Neural-network predictions for known or invented materials.

Calculations on orthorhombic NbNiGa (space group Imma) with ML-r²SCAN yield a longitudinal sound velocity of 6.27 km s⁻¹.
Calculations on Ag6As4Se9 (space group P1) with ML-r²SCAN yield a longitudinal sound velocity of 2.68 km s⁻¹.
Calculations on tetragonal FeSn2GeO2 (space group P4/nmm) with ML-r²SCAN yield a longitudinal sound velocity of 4.08 km s⁻¹.
With ML-r2SCAN+U, we obtain for trigonal BaPd(AsO4)2 (space group P-3) a longitudinal sound velocity of 4.46 km s⁻¹.
With ML-r²SCAN, we obtain for monoclinic Sr3Pt2Sn4 (space group C2/m) a longitudinal sound velocity of 3.49 km s⁻¹.
With ML-r²SCAN, we obtain for Ba7Ca8YPd8 (space group I4/mmm) a longitudinal sound velocity of 2.91 km s⁻¹.
With ML-r2SCAN+rVV10, we obtain for tetragonal Sr7MgZn7Sb9F15 (space group I4/mmm) a longitudinal sound velocity of 4.29 km s⁻¹.
With ML-r²SCAN, we obtain for Ti5Si4Zn (space group P4/mmm) a longitudinal sound velocity of 7.57 km s⁻¹.